Surrogate-model predictions

Within estimated HSE06, F on O's site next to Sn on Al's site in α-Al2O3 is found to have a complex binding energy, F_O(+1) + Sn_Al(+1) → F_O–Sn_Al(+2) of -0.59 eV.
An extra, interstitial Fe atom next to an extra, interstitial O atom in m-HfO2 was studied in ML-predicted HSE06 (remark: shallow levels aren't counted), where its position of the +4/+3 level above the VBM equals 0.66 eV.
Interstitial F next to interstitial Na in monoclinic ZrO2 was studied in ML-estimated HSE06 (remark: shallow levels aren't counted), where its transition level above valence band (+1/0) equals 1.11 eV.
Within surrogate HSE06, a nearest-neighbor pair of a tin atom occupying a silicon site and rhenium on the carbon site in 4H-SiC is found to have a reaction energy gain for Re_C(-1) + Sn_Si(0) → Re_C–Sn_Si(-1) of 0.21 eV.